Approximate values from a learned model for materials that may not exist (not simulated directly)

According to ML-r²SCAN+rVV10 and r²SCAN, ordered CaSe0.8S0.2 [Immm] has an effective longitudinal optical phonon frequency of 34.8 meV.

At the ML-r²SCAN level, PdMgGd2O6 [P2_1/c] shows an effective longitudinal optical phonon frequency of 57.0 meV.

According to ML-r²SCAN, CuYCaSe2S [Cmcm] has an effective longitudinal optical phonon frequency of 29.3 meV.

According to ML-r²SCAN, PuTmO4Cl [P-1] has an effective longitudinal optical phonon frequency of 46.7 meV.